Estimates for ideal, clean interfaces

Calculations on a film of V2B3(010) (Cmcm) on OsSb2(101) (Pnnm) with estimated r2SCAN+rVV10 (remark: this method failed a lab check: work of separation) yield an ideal work of separation of 3.58 J m⁻².